Surrogate-model predictions for materials that may not exist

At the ML-RPBE level, the (010) surface of AlAs3O6 in Cmc21 shows an E_ads of CO (RPBE) of -0.09 eV. At the ML-RPBE level, the (021) surface of TiMn3 in Pmmn shows a RPBE-calculated nitrogen adsorption energy ΔE_N* of -1.98 eV. At the ML model of the study of adsorption in HSE06 (starting from r2SCAN's structures) level, the (111) surface plane of Ti2MoPt in #225 shows a HSE06 ΔE_ads(H) of -1.13 eV. At the ML model of the study of adsorption in HSE06 (starting from r2SCAN's structures) level, the (150) surface plane of ZrTiZnN in #63 shows a HSE06 ΔE_ads(N) of -2.03 eV. According to ML-DFT (r2SCAN), the (021) surface plane of Sc4Zn9Cu2Ru9 in #59 has a r²SCAN adsorption energy of O of -1.54 eV. At the ML-RPBE level, the (20-1) surface plane of Cu7Zn3 in #12 shows a RPBE-calculated hydrogen adsorption energy ΔE_H* of -0.04 eV. According to an ML model of the study of adsorption in HSE06+D4 (starting from r2SCAN's structures), the (010) surface of LaNi2Cu2In in Cmmm has an energy change on fluorine adsorption using the HSE06 hybrid functional with Grimme's D4 dispersion of -2.37 eV. At the ML-RPBE level, the (01-18) surface plane of Nb2BS2 in #166 shows an E_ads of OH (RPBE) of -0.21 eV. According to ML-DFT (r2SCAN), the (0001) surface plane of Hf4InC3 in #194 has an E_ads of CO (r2SCAN) of -3.31 eV. At the ML-RPBE level, the (40-1) surface plane of LiPuBi in #5 shows a RPBE-calculated oxygen adsorption energy ΔE_O* of -2.04 eV. At the ML-DFT (r2SCAN) level, the (10-10) surface plane of Hf2MoC3 in #194 shows an E_ads of H2O (r2SCAN) of -1.11 eV. According to ML-RPBE, the (100) surface of GeTiTe4 in Cmmm has a RPBE-calculated nitrogen adsorption energy ΔE_N* of 1.34 eV. According to ML-RPBE, the (311) surface plane of Rb2MgTaSe4 in #70 has an E_ads of COOH (RPBE) of -0.66 eV. According to ML-DFT (r2SCAN), the (010) surface plane of RaCa2Zr3ZnB in #63 has an E_ads of CO (r2SCAN) of -1.83 eV. According to ML-DFT (r2SCAN), the (0001) surface plane of Gd3Fe2Pd7 in #166 has an E_ads of H2O (r2SCAN) of -0.85 eV. At the ML-RPBE level, the (110) surface plane of Mg2CoNiAs2 in #115 shows a RPBE-calculated nitrogen adsorption energy ΔE_N* of 0.24 eV.